Compound; Space group; Method; Bulk modulus under hydrostatic loading [GPa]
Ca₅Si₂TeO₈; P-6c2; ML-r²SCAN+rVV10; 86
HgInAlSe4; I-4; ML-r²SCAN+rVV10; 37
Mg3Sc15Ti6Ga12W2; Cmme; ML-r²SCAN; 87
Na₂ZnGe; Cmcm; ML-r²SCAN; 26
SrMgB₂O₅; C2; ML-r²SCAN; 71
Sc3Ti6AlGe2C8; Pm-3m; ML-r²SCAN; 183
VFeGeRuN; P4/mmm; ML-r²SCAN; 211
Y₂SiO₄Te; Pbcm; ML-r²SCAN; 120
TlZn₃Ga₂Ag₃Se₉; P-1; ML-r²SCAN+rVV10; 53
Hf₆NiIr₅; Immm; ML-r²SCAN; 207
TiFeO4; Cmmm; ML-r²SCAN+U; 210
Ra3Mo2O7; P321; ML-r²SCAN+U; 114
K₂₁In₈Sb₈P₇; F-43m; ML-r²SCAN+rVV10; 23
HfZn₂Pt; P4/mmm; ML-r²SCAN; 151
Si12H22SrCl2N4S2; P-1; ML-r²SCAN+rVV10; 15
C₁₀H₁₂Br₂CuN₄O₂; P-1; ML-r²SCAN+rVV10; 14
Y2MgVO6; C2/m; ML-r²SCAN+U; 163
SrRh₂GaGe; I4mm; ML-r²SCAN; 81
Cs3H6TeO6Br3; R-3c; ML-r²SCAN; 16
Y₂Ni₂V; Cmmm; ML-r²SCAN; 87
ZrMgBi₂; P4/nmm; ML-r²SCAN+rVV10; 61
AuOF; P1; ML-r²SCAN+rVV10; 32
SnBi₆S₁₀; R-3m; ML-r²SCAN+rVV10; 34
Sc₄IrCu₂Zn; R-3m; ML-r²SCAN; 108
Sr₈Y₃V₄Zn₉O₃₆; P4/nmm; ML-r²SCAN+U; 133
Te3Cu2Sn7; P2/m; ML-r²SCAN; 42
Sn₃Sb₂P; I4/mmm; ML-r²SCAN+rVV10; 65
NiZr₂Sb₂; I4/mmm; ML-r²SCAN; 115
Nb₄SiB; P4/mcc; ML-r²SCAN; 213
Si6GaSb2; P-62m; ML-r²SCAN; 36
AgBi₃Se₅; Pnnm; ML-r²SCAN+rVV10; 41
Ag₂CrF₆; R-3m; ML-r²SCAN+U; 48